# Machine-learning estimates for possibly hypothetical materials (not calculations)

| Crystal | Space group | Method | Remark | Estimated band gap Eg [eV] |
|---|---|---|---|---|
| Pr3NbO4I6 | P6_3/m | ML-HSE | 4f levels left out | 2.1 |
| Na2VBr2Cl2 | Cmmm | ML-HSE | - | 4.2 |
| ZnCu4Si2HgTe8 | P-1 | ML-HSE | - | 1.1 |
| Cd8ZrTi7O24 | P2/m | ML-HSE | - | 3.8 |
| Y3GaSe6 | Cmc2_1 | ML-HSE | - | 2.4 |
| K5TiVOF12 | Cm | ML-GW (G₀W₀@r2SCAN) | - | 6.4 |
| Rb3LiGeO4 | P2_1/c | ML-HSE | - | 4.9 |
| Bi2O2S (bismuth oxysulfide) | Immm | ML-HSE | - | 1.6 |
| V4GaAg3W4O24 | P1 | ML-HSE | - | 2.5 |
| Ba7Ga32SnO56 | C2 | ML-HSE | - | 3.3 |
| ZnSnZr2O6 | C2/c | ML-HSE | - | 3.5 |
| Ir2S | R3m | ML-GW (G₀W₀@r2SCAN) | - | 0.3 |